Surrogate-model predictions for materials that may not exist

compound; functional; remark; n-type Schottky barrier height [eV]
CoSi2(111)/monolayer HfSe2; ML-r2SCAN+rVV10 with HSE06 band edges; this method failed a lab check; 0.29
monolayer MoSSe (S side down) on NbSe2; ML-r2SCAN+rVV10 with HSE06 band edges; this method failed a lab check; 1.18
HfN(100)/monolayer MoSi2N4; ML-r2SCAN+rVV10 with HSE06 band edges; this method failed a lab check; -0.15
Pd(111)/monolayer α-In2Se3 (tetrahedral In down); ML-r2SCAN+rVV10 with HSE06 band edges; this method failed a lab check; 0.61
monolayer MoSi2N4 on Td-WTe2; ML-r2SCAN+rVV10 with HSE06 band edges; this method failed a lab check; 0.95
ZrSiSe/monolayer MoS2; ML-r2SCAN+rVV10 with HSE06 band edges; this method failed a lab check; 0.81
As(0001)/monolayer WS2; ML-r2SCAN+rVV10 with HSE06 band edges; this method failed a lab check; 0.55
ZrSiTe/monolayer ZrNCl; ML-r2SCAN+rVV10 with HSE06 band edges; this method failed a lab check; 0.34
Cu(111)/monolayer WSe2; ML-r2SCAN+rVV10 with HSE06 band edges; this method failed a lab check; 0.65
VSe2/monolayer WSe2; ML-r2SCAN+rVV10 with HSE06 band edges; this method failed a lab check; 1.56
monolayer SnSe2 on Ga(010); ML-r2SCAN+rVV10 with HSE06 band edges; this method failed a lab check; 0.37
monolayer WS2 on Cu(100); ML-r2SCAN+rVV10 with HSE06 band edges; this method failed a lab check; 0.64